# A fitted model's guesses for known or invented materials

According to ML-HSE06 + SOC, In0.6875Al0.3125As0.75P0.25/AlAs on InAs(110) (remark: this method failed a lab check) has a valence band offset of In₀.₆₈₇₅Al₀.₃₁₂₅As₀.₇₅P₀.₂₅ with respect to AlAs of 0.09 eV.
According to an ML model of a dielectric-dependent hybrid + SOC, the PbHf₀.₇₅Zr₀.₂₅O₃/SrSnO₃ heterojunction, strained to RaTiO₃ (001) (remark: this method failed a lab check) has a valence band offset of PbZr₀.₂₅Hf₀.₇₅O₃ with respect to SrSnO₃ of 1.44 eV.
At the ML model of a dielectric-dependent hybrid + SOC level, the CaSnO₃/BaGeO₃ heterojunction, strained to Ba₀.₅Pb₀.₅TiO₃ (001) (remark: this method failed a lab check) shows a conduction band offset of BaGeO₃ with respect to CaSnO₃ of -2.50 eV.
According to ML-r2SCAN+rVV10 with HSE06 band edges, RuAl (110) on ZnF₂ (100) (rutile structure) has an n-type SBH of 1.53 eV.